These calculated values have been blurred a little, so none is exact

[approximate HSE06] wurtzite GaN in P63mc, Ga vacancy: energy of the 0/-1 transition above the valence band top = 1.43 eV
[approximate HSE06] silicon, one Ni atom in an interstitial position next to the Ge-on-Si substitution (remark: Ge_Si–Ni_i(0) is lower with its parts further apart): neutral-state association energy = -0.03 eV
[approximate HSE06] monoclinic HfO2, Ti_Hf substitutional defect directly beside the N interstitial (remark: Ti_Hf–N_i(-3) can rearrange into a lower defect; a lower state of Ti_Hf–N_i(-4) may be missing; Ti_Hf–N_i can rearrange into a lower defect): -3/-4 level below the conduction band minimum = 1.67 eV
[approximate HSE06] rhombohedral LaAlO3 in R-3c, nearest-neighbour configuration of the F_O substitutional defect and a vacant O site: complex binding energy for total charge +2 = -0.6 eV
[approximate HSE06] β-Ga2O3, C-on-O substitution directly beside Si occupying one Ga site (remark: C_O–Si_Ga(+5) may not be converged): pair binding energy for a Fermi level at mid-gap = -1.07 eV
[approximate HSE06] cassiterite (SnO2), N in place of one O atom paired with a H_i interstitial (remark: N_O–H_i(+5) may not be converged; the host may rearrange around N_O–H_i(+5)): transition level above valence band (+5/+2) = 0.51 eV
[approximate HSE06] zinc-blende BAs, Ti interstitial in the +1 charge state, unpaired electrons: 3 (remark: If the spin changes on the way, to 1 unpaired electrons, the barrier in r2SCAN could be as low as 2.75 eV; If the spin changes on the way, to 1 unpaired electrons, the barrier in HSE06 could be as low as 2.76 eV): migration barrier (in all three dimensions) = 2.96 eV
[approximate HSE06] baddeleyite (ZrO2), N substituting for O paired with a Sc_Zr substitution (remark: N_O–Sc_Zr(+4) may not be converged; the host may rearrange around N_O–Sc_Zr(+3)): transition level above valence band (+4/+3) = 1.41 eV